Calculated results with some random noise added

With approximate HSE06, we obtain for Sc on Al's site next to interstitial N in wurtzite AlN (P63mc) a binding energy with the Fermi level at mid-gap of 0.67 eV.
With approximate HSE06, we obtain for S on O's site next to a vacancy of O in α-quartz SiO2 (P3221) (remark: S_O–v_O(+2) has rearranged away from the named sites; S_O–v_O(+2) may not be converged; S_O(+2) may not be converged; the host may rearrange around S_O(+2)) a complex binding energy with E_F at the valence band's top of -0.73 eV.